Machine-learning estimates, not calculations

compound, functional, remark, work of separation [J/m²]
film of Sb₂Te(0001) [P3̄m1] on TiIr₃(111) [Pm3̄m], ML-r²SCAN+rVV10, -, 2.1
film of WS₂(0001) [P6₃/mmc] on SrZn₂As₂(101̄1) [P3̄m1], ML-r²SCAN+rVV10, -, 0.4
film of Pd₃Sn(110) [Pm3̄m] on Nb(111) [Im3̄m], ML-r²SCAN+rVV10, -, 4.4
Tl(0001) deposited on corundum-type In₂O₃(0001), ML-r²SCAN+rVV10, this method failed a lab check: a work of adhesion's change between two substrates, 1.1
P21212 Pd7Se4(010) on Fm-3m Ag(100), ML-r²SCAN+rVV10, -, 2
Pnma Ir2Si(010) on P63/mmc Mg(10-10), ML-r²SCAN+rVV10, -, 3.1
film of Pr₂O₃(110) [Ia3̄] on Cu₃VS₄(110) [P4̄3m], ML-r²SCAN+rVV10, -, 1.3
film of CsBr(110) [Pm3̄m] on ZnGa₂O₄(110) [Fd3̄m], ML-r²SCAN+rVV10, -, 0.5